Surrogate-model predictions:

We ran ML-r²SCAN on Li2PaUO6 in Pnma and found that its estimated band gap is 1.38 eV.

When Ge(110) (Fd-3m) with a SiSe2(010) (Ibam) overlayer is calculated with ML-r2SCAN+rVV10 with HSE06 band edges, the valence band offset ΔE_v (positive if lower in Ge) is -1.92 eV.

When glassy (Al2O3)0.305(SiO2)0.473(La2O3)0.221 is calculated with an ML model of a learned potential, the ρ is 3.87 g cm⁻³.

We ran ML-r2SCAN+rVV10 on an YMg(100) (Pm-3m)/MgS(100) (Fm-3m) stack (remark: this method failed a lab check) and found that its work of interfacial separation is 1.14 J/m2.

We ran ML-r2SCAN+U and HSE06 on CoCr2TiO6 in R3 and found that its high-frequency dielectric constant is 5.46.

When glassy Ba12S88 (at.%) is calculated with ML-r²SCAN (remark: a learned potential made the glass), the ε_s is 7.41.

We ran ML-HSE06 on the point defect V_O in monocalcium aluminate in P21/m (remark: further charges may be stable) and found that its (0/+) defect level above the top of the valence band is 4.20 eV.

We ran ML-PBEsol with spin–orbit coupling on HfZnInBi3 in Pnnn and found that its resistivity ρ at 300 K is 57 uOhm cm.